{"formula": "monoclinic Ag₂Ga₂SeTe₃", "sg": "C2, no. 5", "case": "Ag monovacancy", "xc": "ML-r2SCAN+rVV10 with HSE06 band edges", "remark": "further charges may be stable", "transition level above valence band (0/-1) [eV]": 0.02}
{"formula": "cubic NSc", "sg": "Fm-3m, no. 225", "case": "Co substituting for Sc", "xc": "ML-DD-RSH-CAM", "remark": "further charges may be stable", "transition level above valence band (0/-1) [eV]": 0.28}
{"formula": "hexagonal Ca₂CuP₃Zn₂", "sg": "P6₃/mmc, no. 194", "case": "H interstitial defect", "xc": "ML-r2SCAN with HSE06 band edges", "remark": "further charges may be stable", "transition level above valence band (0/-1) [eV]": 0.05}
{"formula": "triclinic Al₂BaO₁₄P₄", "sg": "P-1, no. 2", "case": "C substituting for O", "xc": "ML-r2SCAN with HSE06 band edges", "remark": "further charges may be stable", "transition level above valence band (0/-1) [eV]": 4.13}
{"formula": "cubic Be₃CoSe₄", "sg": "P-43m, no. 215", "case": "Sc substituting for Co", "xc": "ML-r2SCAN with HSE06 band edges", "remark": "further charges may be stable", "transition level above valence band (0/-1) [eV]": 2.66}
{"formula": "monoclinic O₂Zr", "sg": "P2₁/c, no. 14", "case": "Sr substituting for Zr", "xc": "ML-HSE06", "remark": "further charges may be stable", "transition level above valence band (0/-1) [eV]": 0.72}
{"formula": "orthorhombic AgNiS₃Sb", "sg": "P2₁2₁2₁, no. 19", "case": "Sn substituting for Sb", "xc": "ML-r2SCAN with HSE06 band edges", "remark": "further charges may be stable", "transition level above valence band (0/-1) [eV]": 0.64}
{"formula": "monoclinic Ac₂Cs₃InSe₆", "sg": "C2/m, no. 12", "case": "Sn substituting for In", "xc": "ML-r2SCAN+rVV10 with HSE06 band edges", "remark": "further charges may be stable", "transition level above valence band (0/-1) [eV]": 1.39}
{"formula": "Li2CeYSe4", "sg": "P2/m", "case": "N on Se's site", "xc": "ML-HSE06", "remark": "further charges may be stable", "transition level above valence band (0/-1) [eV]": 0.51}
{"formula": "Cd2Ga4SiP4S4", "sg": "P-4", "case": "Li on Cd's site", "xc": "ML-HSE06", "remark": "further charges may be stable", "transition level above valence band (0/-1) [eV]": 0.34}
{"formula": "cubic AlGa₇Sb₈", "sg": "F-43m, no. 216", "case": "Mg substituting for Al", "xc": "ML-DD-RSH-CAM", "remark": "further charges may be stable", "transition level above valence band (0/-1) [eV]": 0.00}
{"formula": "MgZnSi2P4", "sg": "I-4", "case": "As on Si's site", "xc": "ML-r2SCAN with HSE06 band edges", "remark": "further charges may be stable", "transition level above valence band (0/-1) [eV]": 1.98}
{"formula": "triclinic Cu₅Ge₂Li₂Se₁₂VZn₂", "sg": "P-1, no. 2", "case": "Cu monovacancy", "xc": "ML-HSE06", "remark": "further charges may be stable", "transition level above valence band (0/-1) [eV]": 0.10}
{"formula": "monoclinic S₃Sc₂", "sg": "C2/m, no. 12", "case": "Fe substituting for Sc", "xc": "ML-r2SCAN with HSE06 band edges", "remark": "further charges may be stable", "transition level above valence band (0/-1) [eV]": 1.25}
{"formula": "tetragonal As₂BeGe", "sg": "I-42d, no. 122", "case": "Li substituting for As", "xc": "ML-HSE06", "remark": "further charges may be stable", "transition level above valence band (0/-1) [eV]": 0.49}
{"formula": "orthorhombic Ba₄MgO₈Te", "sg": "Cmmm, no. 65", "case": "Te antisite on the Ba site", "xc": "ML-r2SCAN with HSE06 band edges", "remark": "further charges may be stable", "transition level above valence band (0/-1) [eV]": 3.25}